Crystal & Space group & Case & Functional & Result \\
\hline
CaPt(InO3)2 & R-3 & - & ML-r²SCAN & vibrational Helmholtz free energy at 600 K -53 meV atom⁻¹ \\
orthorhombic Bi$_{2}$ScCs$_{3}$ & No. 72 & neutral vacant Cs site & ML-r²SCAN & ΔM$_{tot}$ per vacancy 0.37 Bohr magnetons \\